ordered Hf0.5Zr0.5Si2 in Amm2, #38
functional: ML-DFT (PBEsol)
estimated Eg: 0.00 eV

LaPd3 on an AlN(000-1) substrate
functional: ML-r2SCAN with HSE06 band edges
remark: this method failed a lab check
electron injection barrier: 3.31 eV

In0.5Al0.0625Ga0.4375As0.75P0.25/ZnSe on InP(001)
functional: ML-HSE06 + SOC
remark: this method failed a lab check
conduction-band offset (ZnSe minus In0.5Al0.0625Ga0.4375As0.75P0.25): 0.39 eV

BiGaSe3 in P21/m
functional: ML-r2SCAN+rVV10, quasi-harmonic to first order
r2SCAN-calculated average linear thermal expansivity at T = 300 K: 11.8 10⁻⁶/K